Surrogate-model predictions

surrogate HSE06 predicts that substitutional Ga on the Si site neighboring substitutional Na on the C site in zinc-blende carborundum (remark: shallow levels aren't counted) has a trap level Et − Ev (1+/0) of 1.19 eV.
estimated HSE06 predicts that substitutional Zn on the Zr site neighboring interstitial Ni in monoclinic zirconium oxide (space group P21/c, no. 14) (remark: shallow levels aren't counted) has a trap level Et − Ev (1+/0) of 1.36 eV.
ML-estimated HSE06 predicts that substitutional Sn on the Ga site neighboring interstitial Be in wurtzite gallium(III) nitride (remark: shallow levels aren't counted) has a trap level Et − Ev (3+/1+) of 2.64 eV.
ML-estimated HSE06 predicts that B on W's site next to Hf on W's site in 2H-WSe2 (space group P63/mmc) (remark: shallow levels aren't counted) has a trap level Et − Ev (0/1-) of 0.27 eV.
ML-predicted HSE06 predicts that Bi at a substitutional site neighboring interstitial Li in diamond cubic elemental silicon (remark: shallow levels aren't counted) has a trap level Et − Ev (1+/0) of 0.94 eV.
ML-predicted HSE06 predicts that substitutional C on the O site neighboring substitutional Cd on the Hf site in baddeleyite-type hafnium dioxide (remark: shallow levels aren't counted) has a trap level Et − Ev (1+/0) of 3.46 eV.
ML-predicted HSE06 gives substitutional Ag on the Al site neighboring substitutional Y on the Al site in wurtzite aluminium nitride (remark: shallow levels aren't counted) a trap level Et − Ev (0/1-) of 1.24 eV.
ML-estimated HSE06 predicts that substitutional Re on the Al site neighboring substitutional Si on the Al site in α-aluminium oxide (remark: shallow levels aren't counted) has a trap level Et − Ev (1-/2-) of 7.19 eV.
ML-estimated HSE06 gives S at a substitutional site neighboring interstitial Na in diamond (carbon) (remark: shallow levels aren't counted) a trap level Et − Ev (2+/1+) of 2.12 eV.
ML-predicted HSE06 gives As on Si's site next to Ga on O's site in alpha-quartz SiO2 (space group P3221) (remark: shallow levels aren't counted) a trap level Et − Ev (4+/3+) of 0.45 eV.
ML-predicted HSE06 gives substitutional Hf on the Ga site neighboring substitutional I on the O site in β-gallia (space group C2/m, no. 12) (remark: shallow levels aren't counted) a trap level Et − Ev (3+/2+) of 0.37 eV.
ML-estimated HSE06 gives Fe on Ti's site next to Si on Ti's site in rutile TiO2 (space group P42/mnm) (remark: shallow levels aren't counted) a trap level Et − Ev (0/1-) of 0.99 eV.
surrogate HSE06 gives substitutional N on the As site neighboring interstitial Cr in zinc-blende aluminium arsenide (remark: shallow levels aren't counted) a trap level Et − Ev (1+/0) of 1.23 eV.
estimated HSE06 predicts that substitutional Sn on the Si site neighboring a Si vacancy in β-trisilicon tetranitride (space group P63/m, no. 176) (remark: shallow levels aren't counted) has a trap level Et − Ev (1-/2-) of 1.76 eV.
ML-HSE06 predicts that substitutional Sn on the Zn site neighboring substitutional Y on the Zn site in InGaZnO4 (indium gallium zinc oxide) (space group P2/m, no. 10) (ordered alloy) (remark: shallow levels aren't counted) has a trap level Et − Ev (2+/1+) of 2.81 eV.
surrogate HSE06 gives substitutional Cd on the Hf site neighboring substitutional K on the Hf site in HfZrO4 (hafnium zirconate) (space group Pc, no. 7) (ordered alloy) (remark: shallow levels aren't counted) a trap level Et − Ev (0/1-) of 0.97 eV.
ML-HSE06 gives substitutional Ca on the Zn site neighboring interstitial C in B4 zinc(II) oxide (remark: shallow levels aren't counted) a trap level Et − Ev (1+/0) of 1.82 eV.
estimated HSE06 gives substitutional Se on the O site neighboring substitutional Sr on the Y site in C-type yttrium(III) oxide (remark: shallow levels aren't counted) a trap level Et − Ev (1+/0) of 1.71 eV.
ML-predicted HSE06 gives interstitial Be neighboring interstitial H in rhombohedral lanthanum aluminum oxide (remark: shallow levels aren't counted) a trap level Et − Ev (1+/1-) of 5.08 eV.
ML-predicted HSE06 predicts that substitutional Mn on the B site neighboring interstitial H in hexagonal boron nitride (remark: shallow levels aren't counted) has a trap level Et − Ev (1-/2-) of 5.02 eV.
ML-HSE06 gives substitutional P on the S site neighboring substitutional Ta on the W site in tungstenite (tungsten disulphide) (space group P63/mmc, no. 194) (remark: shallow levels aren't counted) a trap level Et − Ev (1-/2-) of 0.86 eV.